{"compound": "CrPb2SbO6", "space_group": "Fm-3m", "method": "ML-r2SCAN+U and HSE06", "high-frequency dielectric constant ε∞": 5.69}
{"compound": "Ta2SbAsO10", "space_group": "Cmce", "method": "ML-hybrid DFT (HSE06)", "high-frequency dielectric constant ε∞": 4.04}
{"compound": "Ga2Zr9P12N34", "space_group": "P-1", "method": "ML-DFT (r2SCAN)", "optical dielectric constant calculated with r2SCAN": 6.33}
{"compound": "BeZn2Cl6", "space_group": "C2/c", "method": "ML-DFT (r2SCAN)", "optical dielectric constant calculated with r2SCAN": 2.82}
{"compound": "Zn3HgTe4", "space_group": "P-43m", "method": "ML-DFT (r2SCAN)", "optical dielectric constant calculated with r2SCAN": 8.9}
{"compound": "Pt2Mn7I14", "space_group": "P-3", "method": "ML-r2SCAN+U+rVV10 and HSE06", "high-frequency dielectric constant ε∞": 5.53}
{"compound": "GeS2", "space_group": "P3121", "method": "ML-hybrid DFT (HSE06)", "high-frequency dielectric constant ε∞": 5.04}
{"compound": "CoC6O2B6H8", "space_group": "C2/m", "method": "ML-hybrid DFT (HSE06)", "high-frequency dielectric constant ε∞": 3.59}
{"compound": "AlLiSiS4", "space_group": "I-4", "method": "ML-DFT (r2SCAN)", "optical dielectric constant calculated with r2SCAN": 4.23}
{"compound": "P3O7F", "space_group": "Cmmm", "method": "ML-hybrid DFT (HSE06)", "high-frequency dielectric constant ε∞": 2.42}
{"compound": "RuMoAl2Ca3O9", "space_group": "Cm", "method": "ML-hybrid DFT (HSE06)", "high-frequency dielectric constant ε∞": 4.70}
{"compound": "BiLiSe2", "space_group": "R-3m", "method": "ML-DFT (r2SCAN)", "optical dielectric constant calculated with r2SCAN": 11.1}
{"compound": "Bi4TlK5S10", "space_group": "R-3m", "method": "ML-DFT (r2SCAN)", "optical dielectric constant calculated with r2SCAN": 6.91}
{"compound": "Sr2HfSnO6", "space_group": "Fm-3m", "method": "ML-DFT (r2SCAN)", "high-frequency dielectric constant ε∞": 3.88}
{"compound": "Mo2Sr5O10", "space_group": "Cc", "method": "ML-r2SCAN+U and PBEsol+U", "high-frequency dielectric constant ε∞": 4.51}
{"compound": "Pr3TeO6Cl3", "space_group": "P6_3/m", "method": "ML-hybrid DFT (HSE06)", "high-frequency dielectric constant ε∞": 3.87}
{"compound": "HfTaPO6", "space_group": "P42nm", "method": "ML-hybrid DFT (HSE06)", "high-frequency dielectric constant ε∞": 4.29}
{"compound": "N2H8NaVF6", "space_group": "P1", "method": "ML-hybrid DFT (HSE06)", "high-frequency dielectric constant ε∞": 2.11}
{"compound": "Nd2SiO5", "space_group": "C2/c", "method": "ML-DFT (r2SCAN)", "high-frequency dielectric constant ε∞": 3.43}
{"compound": "Cu3SbS3", "space_group": "R3c", "method": "ML-hybrid DFT (HSE06)", "high-frequency dielectric constant ε∞": 8.1}
{"compound": "MgLa4CaSe4O4", "space_group": "Cc", "method": "ML-PBEsol+U", "high-frequency dielectric constant ε∞": 6.06}
{"compound": "Rh3CdBeRbSe7", "space_group": "P4_2nm", "method": "ML-hybrid DFT (HSE06)", "high-frequency dielectric constant ε∞": 9.5}
{"compound": "AgKCs3F5", "space_group": "P-1", "method": "ML-hybrid DFT (HSE06)", "high-frequency dielectric constant ε∞": 2.28}
{"compound": "Y11La5O24", "space_group": "P1", "method": "ML-DFT (r2SCAN)", "optical dielectric constant calculated with r2SCAN": 3.85}
{"compound": "MgZn2MnS4", "space_group": "I-42m", "method": "ML-r2SCANh", "high-frequency dielectric constant ε∞": 4.75}
{"compound": "MoHfO4", "space_group": "Cmmm", "method": "ML-hybrid DFT (HSE06)", "high-frequency dielectric constant ε∞": 5.30}
{"compound": "C13H13N3OS", "space_group": "P2_1", "method": "ML-DFT (r2SCAN)", "optical dielectric constant calculated with r2SCAN": 3.05}
{"compound": "MgTiO3", "space_group": "Ibca", "method": "ML-DFT (r2SCAN)", "optical dielectric constant calculated with r2SCAN": 4.54}
{"compound": "GaSr3P3", "space_group": "Pnma", "method": "ML-hybrid DFT (HSE06)", "high-frequency dielectric constant ε∞": 7.60}
{"compound": "Fe7GaZn2O14", "space_group": "I4_1/amd", "method": "ML-DFT (r2SCAN)", "optical dielectric constant calculated with r2SCAN": 5.47}
{"compound": "AgNp2I7O24", "space_group": "P4_2/n", "method": "ML-DFT (r2SCAN)", "high-frequency dielectric constant ε∞": 4.32}